Source of all values: a machine-learned model estimating the named method's output, not calculations or measurements. Some random noise has been added.

The predicted binding energy (positive if they attract) (between neutral defects) for a defect pair of a vacant Ge site and Sn at the Ge position in rutile GeO2, using estimated hybrid DFT (HSE06), is 0.2 eV.
Using estimated hybrid DFT (HSE06), we find that the binding energy E_b for neutral pair from neutral constituents (positive = bound) for Be on Si's site next to Fe on Ge's site in zinc-blende SiGe (F-43m, an ordered alloy) is 0.4 eV.
Modelling Bi(0001) on NiGe(011) (MnP structure) with C at an areal density of 13.3 nm^-2 between them (remark: this method has passed no lab check, and failed one on pairs that react) with estimated r²SCAN+rVV10, one finds that the work of adhesion (energy per area to part the interface into relaxed surfaces, leaving the impurity where the energy is lower) is 0.58 J/m2.
The short answer is that the estimated hybrid DFT (HSE06) binding energy (positive if they attract) (between neutral defects) for Zr_i-S_i in Ge is about 1.28 eV.
The estimated DFT (r2SCAN) prediction for the interface segregation energy (referenced to the dopant inside the semiconductor, negative if the best interface site attracts it) of Os on Si(110) with one Na atom in an interstitial position at the interface (remark: an idealized interface) is -2.1 eV.
Applied to the sulfur-arsenic pair (S_O–As_In) in cubic indium sesquioxide, estimated hybrid DFT (HSE06) gives the binding energy Eb for neutral defects (energy released on pairing) as 0.1 eV.
Going by estimated DFT (r2SCAN), the relaxed separation work for the In(101)/TiSi-terminated Ti5Si3(10-11) (Mn5Si3 structure) interface with 1.42 ML of N (remark: not checked against measurements) should be 0.7 J/m2.
Next is Pd at an interstitial site at the Rh/Si(111) interface (remark: an idealized interface), where estimated DFT (r2SCAN) puts the segregation energy at -1.43 eV.
Note on hydrogen at an interstitial site neighboring an iron atom occupying a silicon lattice site in zinc-blende SiGe (F-43m, an ordered alloy): binding energy Eb for neutral pair from neutral constituents (positive = bound) with estimated hybrid DFT (HSE06) is 2.32 eV.
Estimated hybrid DFT (HSE06) puts the pair binding energy for neutral pair from neutral constituents (positive means attraction) for the Bi–Cr complex (Bi_Si–Cr_Si) in zinc-blende SiGe (ordered alloy structure) at 1.84 eV.
Method: estimated DFT (r2SCAN); property: interfacial work of separation (both surfaces relaxed, impurity retained by the one that binds it more strongly); structure: NiAl(110) bonded to Ta2C(01-11) (anti-CdI2 structure) with 1.1e15 N atoms per square centimetre in between (remark: not checked against measurements); value: about 1.7 J/m2.
For the binding energy (positive if they attract) (between neutral defects) for interstitial Ag next to interstitial Li in wurtzite AlN (P63mc), the estimated hybrid DFT (HSE06) value is 1.15 eV.
Our estimated hybrid DFT (HSE06) estimate of the E$_b$ (positive = bound) for neutral defects for substitutional Pt next to substitutional F (Pt$_{\mathrm{Si}}$–F$_{\mathrm{Si}}$) in diamond cubic Si is 2.7 eV.
Going by estimated DFT (r2SCAN), the impurity-modified work of separation for Cr(110) on TaN(110) (rock salt structure) with 2.4 atoms/nm² of P where the two meet (remark: not checked against measurements) should be 4.0 J/m2.
For the relaxed film-substrate work of separation for a layer of Os(0001) on a substrate of B-terminated ScB2(0001) (aluminium diboride structure) with 1.0e15 Al atoms per square centimetre sandwiched between them (remark: not checked against measurements), the estimated DFT (r2SCAN) value is 3.9 J/m2.
At the estimated hybrid DFT (HSE06) level, the interstitial trapping energy for a monovacancy with one Zn substituted in its first shell in diamond cubic elemental silicon after capturing the F_i defect (remark: all defects neutral) is 2.8 eV.
Estimated r²SCAN+rVV10 | Bi(0001) on SiO2(110) (rutile structure) with 11.1 F atoms per square nanometre trapped beneath the film (remark: this method failed a lab check: a work of adhesion's change between two substrates) | work of separation (relaxed, with the impurity staying on whichever surface gives the lower energy) | about 1.0 J/m2
Applied to NiAl(110) deposited over 2.9 Al atoms per square nanometre on TaN(11-20) (ε-TaN structure) (remark: this method has passed no lab check, and failed one on pairs that react), estimated r²SCAN+rVV10 gives the interfacial work of separation as about 1.5 J/m2.
